Surrogate-model predictions (not simulated directly)

## FeC$_2$Si$_4$·2H$_2$O (C2/c)
ML-HSE06 results
high-frequency dielectric constant ε$_∞$: 3.81

## P$_7$Ta$_{12}$(10-11) surface (P-6)
ML-r2SCAN+rVV10 results
surface formation energy: 2.48 J/m2